Machine-learning estimates, not calculations

Formula, Method, Remark, Work of separation [J/m²]
Nb₃Sn(110)/TiSb₂(101) interface, ML-predicted r²SCAN+rVV10, -, 3.3
BaSb₂O₆(112̄0)/SrAl₄O₇(100) interface, ML-predicted r²SCAN+rVV10, -, 1.6
Cu(001) on Y2SiO5(−111) (X2 oxyorthosilicate structure), ML-predicted r²SCAN+rVV10, this method failed a lab check: a work of adhesion's change between two substrates, 1.1
P42/mnm TaO2(100) on Cmc21 MoP2(010), ML-predicted r²SCAN+rVV10, -, 1.4
HoHg(111)/TiSe(101̄0) interface, ML-predicted r²SCAN+rVV10, -, 1.7
MoSi₂(001)/IrF₃(101̄1) interface, ML-predicted r²SCAN+rVV10, this method failed a lab check: work of separation, 3.1
Co₂Al₉(001)/Ag₂F(011̄1) interface, ML-predicted r²SCAN+rVV10, -, 2.4
Hf₅Si₃(101̄0)/hexagonal YSi₂(101̄1) interface, ML-predicted r²SCAN+rVV10, -, 2.9